Machine-learning estimates, not calculations

ML-r2SCAN+rVV10 predicts that a film of SrHg (110) on NiO (100) (remark: this method failed a lab check: work of separation) has a work of separation of 0.85 J/m2.

ML-r2SCAN+rVV10 predicts that the Mg (0001)–InTaO₄ (010) interface (remark: this method failed a lab check: a work of adhesion's change between two substrates) has a work of separation of 1.83 J/m2.

ML-r2SCAN+rVV10 gives a film of Co₂FeAl (100) on Cu₃Au (110) a work of separation of 3.34 J/m2.

ML-r2SCAN+rVV10 gives a film of RuB₂ (100) on CoGe₂ (111) a work of separation of 2.7 J/m2.

ML-r2SCAN+rVV10 predicts that the Pt (111)–Nb₂O₅ (110) interface (remark: this method failed a lab check: a work of adhesion's change between two substrates) has a work of separation of 1.11 J/m2.

ML-r2SCAN+rVV10 gives a film of SrMoO₄ (112) on ε-GaSe (0001) a work of separation of 0.26 J/m2.

ML-r2SCAN+rVV10 gives Im-3m K(111) on Fd-3m YIr2(100) a work of separation of 1.41 J/m2.

ML-r2SCAN+rVV10 predicts that I4/m Nb4N5(001) on P4/mbm Mo3B2(100) has a work of separation of 3.07 J/m2.

ML-r2SCAN+rVV10 gives a film of CaTi₂O₄ (010) on Ti₃AlC (111) a work of separation of 3.79 J/m2.

ML-r2SCAN+rVV10 predicts that a film of MgCu₂ (111) on FeAl₃Si₂ (110) has a work of separation of 2.98 J/m2.

ML-r2SCAN+rVV10 gives a film of LiCl (100) on GdNbO₄ (110) a work of separation of 0.7 J/m2.

ML-r2SCAN+rVV10 gives a film of Ca₄P₂O (001) on tetragonal BaTiO₃ (100) a work of separation of 1.57 J/m2.